Estimates from a network trained on simulations for possibly hypothetical materials (not calculations):

Calculations on Ti2OF8 (space group C2/m) with ML-r2SCAN+rVV10 shifted to the HSE06 gap yield an estimated onset above band gap of 0.159 eV.
With ML-r2SCAN+rVV10 shifted to the HSE06 gap, we obtain for K6RbHf3BBr6Cl16 (space group C2/m) an estimated onset above band gap of 0.095 eV.
With ML-r2SCAN+rVV10 shifted to the HSE06 gap, we obtain for AcBiSe3 (space group R3m) an estimated onset above band gap of 0.176 eV.
Calculations on K3Sc3HfS8 (space group R-3m) with ML-r2SCAN shifted to the HSE06 gap yield an estimated onset above band gap of 0.377 eV.
With ML-r2SCAN+rVV10 shifted to the HSE06 gap, we obtain for Cs2NaAgI6 (space group C2/m) an estimated onset above band gap of 0.072 eV.
Calculations on Bi2PtO5 (space group C2/m) with ML-r2SCAN shifted to the HSE06 gap + spin-orbit coupling yield an estimated onset above band gap of 0.388 eV.
Calculations on CsCa2CuS2 (space group Pnnm) with ML-r2SCAN+rVV10 shifted to the HSE06 gap yield an estimated onset above band gap of 0.162 eV.
With ML-r2SCAN+rVV10 shifted to the HSE06 gap, we obtain for C9H20MgN3O2S (space group P-1) an estimated onset above band gap of 0.066 eV.
Calculations on Cs12Sr2BiAs5Pb (space group Amm2) with ML-r2SCAN+rVV10 shifted to the HSE06 gap yield an estimated onset above band gap of 0.310 eV.
With ML-r2SCAN shifted to the HSE06 gap, we obtain for TlCu(SO4)2 (space group P-1) an estimated onset above band gap of 0.045 eV.
Calculations on Cu4SnO8 (space group C2/m) with ML-r2SCAN+U shifted to the HSE06 gap yield an estimated onset above band gap of 0.170 eV.
Calculations on FrCs2K3Tl2I8 (space group P2/m) with ML-r2SCAN shifted to the HSE06 gap + spin-orbit coupling yield an estimated onset above band gap of 0.075 eV.
Calculations on ordered Ba0.5Ca1.5Bi2O5 (space group P21/m) with ML-r2SCAN+U shifted to the HSE06 gap yield an estimated onset above band gap of 0.390 eV.
With ML-r2SCAN+rVV10 shifted to the HSE06 gap, we obtain for MnS2O2 (space group P21/m) an estimated onset above band gap of 0.196 eV.
Calculations on Na2NiIO6 (space group P21/c) with ML-r2SCAN+U shifted to the HSE06 gap yield an estimated onset above band gap of 0.125 eV.
Calculations on CaV2SiO8 (space group P-3) with ML-r2SCAN shifted to the HSE06 gap yield an estimated onset above band gap of 0.109 eV.
Calculations on Ga3AsTeSe2 (space group Cm) with ML-r2SCAN+rVV10 shifted to the HSE06 gap yield an estimated onset above band gap of 0.386 eV.
With ML-r2SCAN shifted to the HSE06 gap + spin-orbit coupling, we obtain for C12H28Br12Cu6N4In (space group R-3) an estimated onset above band gap of 0.107 eV.
Calculations on Se4H9FNO3As (space group P212121) with ML-r2SCAN+rVV10 shifted to the HSE06 gap yield an estimated onset above band gap of 0.080 eV.
With ML-r2SCAN+rVV10 shifted to the HSE06 gap, we obtain for MgTl2F8 (space group C2/m) an estimated onset above band gap of 0.317 eV.
With ML-r2SCAN shifted to the HSE06 gap, we obtain for MgRuAsO6 (space group P-1) an estimated onset above band gap of 0.094 eV.
With ML-r2SCAN+rVV10 shifted to the HSE06 gap, we obtain for InSbSeS2 (space group R3m) an estimated onset above band gap of 0.372 eV.
Calculations on Rb2PdIn2O6 (space group C2/m) with ML-r2SCAN shifted to the HSE06 gap yield an estimated onset above band gap of 0.195 eV.
Calculations on P3SeBr6Cl (space group P3m1) with ML-r2SCAN+rVV10 shifted to the HSE06 gap yield an estimated onset above band gap of 0.155 eV.
With ML-r2SCAN shifted to the HSE06 gap, we obtain for Ce2MgN2Te2 (space group C2/m) an estimated onset above band gap of 0.120 eV.
Calculations on C13H6SbO5 (space group P-1) with ML-r2SCAN+rVV10 shifted to the HSE06 gap yield an estimated onset above band gap of 0.075 eV.
With ML-r2SCAN shifted to the HSE06 gap + spin-orbit coupling, we obtain for Rb5AtBr4 (space group I4/m) an estimated onset above band gap of 0.138 eV.
With ML-r2SCAN+rVV10 shifted to the HSE06 gap, we obtain for C24H32Cl2N8O2Te (space group P-1) an estimated onset above band gap of 0.032 eV.
Calculations on Rb2BeF4 (space group Pnma) with ML-r2SCAN shifted to the HSE06 gap yield an estimated onset above band gap of 0.267 eV.
With ML-r2SCAN+rVV10 shifted to the HSE06 gap, we obtain for Y2BiGaS6 (space group P21/m) an estimated onset above band gap of 0.263 eV.
With ML-r2SCAN+rVV10 shifted to the HSE06 gap, we obtain for AgAlSb2S6 (space group R3) an estimated onset above band gap of 0.248 eV.
With ML-r2SCAN+rVV10 shifted to the HSE06 gap, we obtain for C8H8Br2CuLu4O8 (space group C2/c) an estimated onset above band gap of 0.140 eV.